1. VC2 (I-42m), neutral V vacancy, V-rich: ML-r²SCAN+rVV10 defect formation energy 4.05 eV
2. BeTe (F-43m), neutral Te vacancy, Te-rich: ML-r²SCAN defect formation energy 4.81 eV
3. NaCo3Ru4O12 (Im-3), neutral O-site vacancy, O-rich limit: ML-r²SCAN+U defect formation energy 3.76 eV
4. BiY3S6 (P2_1/m), neutral S-site vacancy, S-rich limit: ML-r²SCAN defect formation energy 2.47 eV
5. Cs3NaCu3 (C2/m), neutral Na-site vacancy, Na-rich limit: ML-r²SCAN defect formation energy 0.34 eV
6. Sr2Cu2CoO2S2 (I4/mmm), neutral S-site vacancy, S-rich limit: ML-r²SCAN defect formation energy 3.17 eV
7. SnPO3Cl3 (P-1), neutral O-site vacancy, O-rich limit: ML-r²SCAN defect formation energy 3.02 eV
8. AuVC2S6 (P2/c), neutral Au vacancy, Au-rich: ML-r²SCAN+rVV10 defect formation energy 1.24 eV
9. Tl2MgUTe4 (P2/m), neutral Te vacancy, Te-rich: ML-r²SCAN defect formation energy 2.56 eV
10. Hf2Pd3Pt (P-3m1), neutral Pt-site vacancy, Pt-rich limit: ML-r²SCAN defect formation energy 2.69 eV
11. Ag2CdGeSe4 (I-4), neutral Se vacancy, Se-rich: ML-r²SCAN+rVV10 defect formation energy 1.86 eV
12. Sr3NiNb2O9 (P-3m1), neutral O-site vacancy, O-rich limit: ML-r²SCAN defect formation energy 5.88 eV